Surrogate-model predictions

## 3C-SiC (F-43m), O_C-Be_i complex
ML-estimated HSE06 results
pair binding energy at total charge +4: -2.02 eV

## monoclinic HfO2 (P21/c), substitutional As on the Hf site in the first coordination shell of the Sn-on-Hf substitution
surrogate HSE06 results
complex binding energy for total charge -1: 0.15 eV